Neither calculated nor measured, every value below is a machine-learned model's estimate of what the named method would find. Some random noise has been added.

The ML-predicted HSE06 prediction for the neutral-pair binding energy (positive when the pair is more stable than its separate neutral parts) of P substituting for B immediately neighbouring Re substituting for B in BN (P63/mmc) is about 2.0 eV.
For a complex of an extra W atom between lattice sites and Sr on the W sublattice at nearest-neighbour separation in bulk 2H-WSe2 (remark: all defects neutral), the ML-predicted HSE06 defect-pair binding energy is 1.6 eV.
ML-predicted HSE06 puts the defect binding energy (pair and separate parts all uncharged, positive means bound) for the nearest-neighbour pair of H occupying one O site and H substituting for O in wurtzite ZnO at -0.10 eV.
The ML-predicted HSE06 number for the pair dissociation energy (energy needed to split the neutral pair into isolated neutral defects) of one N atom in an interstitial position and substitutional Ru on the La site side by side in La2O3 is 2.9 eV.
The ML-predicted HSE06 pair binding strength (energy by which the neutral pair lies below its separate neutral constituents) for a complex of the F_Se substitutional defect and the Ta_i defect at nearest-neighbour separation in ZnSe (F-43m) is about 1.9 eV.
With ML-predicted HSE06, the pair binding energy (neutral charge states, negative if unbound) for Cu2O containing Cl at a site normally held by O and the Hf_i defect as nearest neighbours is 0.4 eV.
The ML-predicted HSE06 number for the binding energy (energy released when two neutral defects form a neutral pair) of the Ru_i defect in the first coordination shell of the Mn interstitial in bixbyite In2O3 is 1.2 eV.
For Nb substituting for Ge paired with the N_O substitutional defect at nearest-neighbour distance in rutile GeO2, the pair dissociation energy (energy needed to split the neutral pair into isolated neutral defects) at the ML-predicted HSE06 level of theory is 2.7 eV.
Estimated binding energy (drop in energy from two distant neutral defects to one neutral pair) for the nearest-neighbour configuration of As substituting for C and a single Al interstitial in SiC (P63mc) (ML-predicted HSE06): 0.13 eV.
Note that the ML-predicted HSE06 pair binding energy for Sb at a site normally held by O adjacent to the V_Zn defect in crystalline InGaZnO4, with Ga and Zn ordered in rows (remark: all defects neutral) is about 5.6 eV.
Within the ML-predicted HSE06 approximation, the pair binding energy for the Bi_Mo substitutional defect in the first coordination shell of a vacant Mo site in MoS2 (P63/mmc) (remark: all defects neutral) takes the value 0.9 eV.
Going by ML-predicted HSE06, the neutral binding energy (referenced to the two isolated neutral defects, positive if pairing is favoured) for a defect pair in GaSb (F-43m) with Sc occupying one Ga site next to a single Mn interstitial should be 1.0 eV.
Next is Cu at an interstitial site directly beside one W atom in an interstitial position in θ-Al2O3 (remark: all defects neutral), where ML-predicted HSE06 puts the defect-pair binding energy at 0.06 eV.
For the binding energy (separated minus paired, all defects neutral) for the nearest-neighbour pair of one Sb atom in place of a host As atom and the C_Al substitutional defect in zinc-blende AlAs, the ML-predicted HSE06 value is 0.7 eV.
The ML-predicted HSE06 data give the defect-pair binding energy (all species neutral, positive for attraction) for Cr occupying one In site paired with the Al interstitial at nearest-neighbour distance in In2O3 as -0.3 eV.
Within ML-predicted HSE06, the neutral-pair binding energy for a defect pair in HfSiO4 (I41/amd) with a single C atom replacing O next to Y on the Hf sublattice comes to about 0.77 eV.
